Surrogate-model predictions

Calculations on N_i-Cr_i in monoclinic hafnia with ML-predicted HSE06 (remark: shallow levels aren't counted) yield a transition level ε(+1/+2) measured from the VBM of 2.19 eV.
Calculations on interstitial Al next to interstitial F in alpha-Al2O3 in R-3c with surrogate HSE06 (remark: shallow levels aren't counted) yield a transition level ε(0/+1) measured from the VBM of 6.47 eV.
With surrogate HSE06, we obtain for Y on Ga's site next to interstitial Ga in wurtzite GaN in P63mc (remark: shallow levels aren't counted) a transition level ε(+1/+3) measured from the VBM of 2.32 eV.
With ML-predicted HSE06, we obtain for V_In-Be_In in bixbyite indium(III) oxide in Ia-3 (remark: shallow levels aren't counted) an acceptor ionization energy (-1/0) of 1.72 eV.
With ML-HSE06, we obtain for Mn_i-C_N in zinc blende boron nitride (remark: shallow levels aren't counted) an acceptor ionization energy (-1/0) of 5.29 eV.
With ML-predicted HSE06, we obtain for Cu_Si-B_Si in c-silicon (remark: shallow levels aren't counted) a transition level ε(0/+1) measured from the VBM of 0.02 eV.
With ML-HSE06, we obtain for Cu_i-Hf_Ga in monoclinic gallium(III) oxide (remark: shallow levels aren't counted) a transition level ε(+2/+3) measured from the VBM of 1.44 eV.